Machine-learning estimates, not calculations

compound	symmetry	system	functional	remark	result
HfO2	Pca21	Si on Hf's site next to interstitial F	ML-estimated HSE	-	binding energy E_b for neutral pair from neutral constituents (positive if bound) 0.88 eV
SiC	F-43m	Mg migration by the vacancy mechanism, 3C, on Si's site, paired with a vacancy of Si, charge +2	surrogate HSE	-	migration barrier 5.37 eV
α-Al2O3	R-3c	interstitial Be next to interstitial Cl	ML-estimated HSE	shallow levels aren't counted	(+2/+1) double donor level below the conduction band 4.93 eV
bixbyite indium oxide	Ia3̄	H–Cu defect pair (Hᵢ–Cuᵢ)	estimated HSE	-	binding energy E_b for Fermi energy at mid-gap (positive if bound) -0.29 eV